Output of a DFT surrogate for known or invented materials (not first-principles results).

1. amorphous Al-Si-O-N (cation ratio Al:Si = 69:31, N/(N+O) = 0.15): ML-r2SCAN with HSE06's shift (remark: a learned potential made the glass; this method failed a lab check) predicted Tauc gap 5.50 eV
2. W(110) on ZrC(110) (rock salt structure): ML-r2SCAN+rVV10 (remark: this method failed a lab check) separation work 4.89 J m-2
3. rhombohedral nickel(II) titanate [R-3], single Ni ↔ Ti site swap, charge: 0: ML-r2SCAN+U close anti-site pair energy 1.25 eV
4. PtCoO2 (01-12) [R-3m]/PbTe (110) [Fm-3m] stack, coincidence cell 2: ML-r2SCAN+rVV10 with HSE06 band edges (remark: this method failed a lab check) barrier height ΦBn -0.15 eV
5. monoclinic Ca3ZnO4 [Cm], Ca diffusion via vacancies, ion charge: 2, path: the easiest: ML-r2SCAN on a learned potential's paths migration energy 0.82 eV
6. trigonal Ba4Ti3NbF20 [P3m1]: ML-DFT-r2SCAN hole effective mass mh* 28.2 m_0
7. RbLiI2O8 [I41/a]: ML-DFT-HSE06 predicted electronic band gap 4.40 eV
8. monolayer WSi2N4 on Nb2CS2: ML-r2SCAN+rVV10 Wad (unrelaxed) 0.34 J m-2